Estimates, from a fitted model

The room-temperature ML-estimated hardness of rhombohedral Ca$_3$S$_2$ (R32, No. 155) is 1.90 gigapascals.
For AlBSe: ML-estimated Vickers hardness H_V ≈ 4.81 GPa
The material of interest, LiAl$_2$InSn$_3$Te$_8$, has an ML-estimated indentation hardness of 0.93 GPa.
As a reference point, TaC$_{0.752}$Hg$_{0.188}$ has an ML-estimated hardness of 20.1 GPa.